README: all listed values are machine-learned estimates of what the stated method would give and should not be cited as calculations or measurements. Some random noise has been added.

Our ML-predicted r2SCAN estimate of the dopant segregation energy (best interface site relative to the semiconductor interior, negative if the interface is preferred) for Cu at an interstitial site at an interface site in the Zr5Ge3/SiGe(110) stack (remark: an idealized interface) is -1.4 eV.
Applied to Y3Si5 on Ge(111) with a single Mo interstitial at the interface (remark: an idealized interface), ML-predicted r2SCAN gives the dopant segregation energy (best interface site relative to the semiconductor interior, negative if the interface is preferred) as -2.5 eV.
For reference, the ML-predicted r2SCAN bulk-to-interface transfer energy (dopant energy at the best interface site minus that in the semiconductor) for a single Pt interstitial sitting between the TiB2 film and the Ge(001) surface (remark: an idealized interface) is -2.9 eV.
System: the HfGe/Si(001) heterointerface hosting the N-on-Si substitution (remark: an idealized interface); functional: ML-predicted r2SCAN; segregation energy (best interface site versus semiconductor bulk, negative values favour pile-up): -2.3 eV.
The value we adopt for the ML-predicted r2SCAN minimum segregation energy (interface minus semiconductor interior, at the most favourable site) of P on the Si sublattice at the SiGe(001) face beneath a layer of Ti3Cu4 (remark: an idealized interface) is -1.69 eV.
Our ML-predicted r2SCAN estimate of the segregation energy per dopant atom for amorphous Y0.6B0.4O1.5 on Si(001) with a single Co interstitial at the interface (remark: an idealized interface; a learned potential made the glass) is -0.21 eV.
Note on one Pd atom in an interstitial position at the junction of Pt and SiGe(110) (remark: an idealized interface): interface segregation energy (referenced to the dopant inside the semiconductor, negative if the best interface site attracts it) with ML-predicted r2SCAN is -2.0 eV.
The ML-predicted r2SCAN data give the solute segregation energy (energy with the dopant at its preferred interface site less that with it in the semiconductor) for the F interstitial where Sr (fcc) meets SiGe(001) (remark: an idealized interface) as -3.61 eV.
Entry for the Se-on-Si substitution placed at the YGa6-on-Si(111) interface (remark: an idealized interface): ML-predicted r2SCAN minimum segregation energy (interface minus semiconductor interior, at the most favourable site) = about -2.1 eV.
The interfacial dopant segregation energy obtained with ML-predicted r2SCAN for an extra vanadium atom between lattice sites at the Ge(001) face beneath a layer of VB (remark: an idealized interface) is -3.7 eV.
We consider interstitial Nb in the interfacial region of Cr3Si/SiGe(110) (remark: an idealized interface), for which the ML-predicted r2SCAN interface segregation energy (lowest-energy interface site minus semiconductor bulk site) is -3.4 eV.
Note that the ML-predicted r2SCAN segregation energy per dopant atom for Ru at an interstitial site in the interfacial region of Au (fcc)/Si(111) (remark: an idealized interface) is -1.6 eV.
The segregation energy (final minus initial energy as the dopant leaves the semiconductor interior for the best interface site) that ML-predicted r2SCAN assigns to Be on the Si sublattice at the junction of NbGe2 and Si(111) (remark: an idealized interface) is -1.6 eV.
Entry for interstitial Mn at the plane of contact between TiAl and SiGe(110) (remark: an idealized interface): ML-predicted r2SCAN bulk-to-interface segregation energy = -2.45 eV.
Here the bulk-to-interface transfer energy (dopant energy at the best interface site minus that in the semiconductor) for interstitial Li at the junction of Gd3Si5 and Ge(110) (remark: an idealized interface) is given by ML-predicted r2SCAN as -0.78 eV.
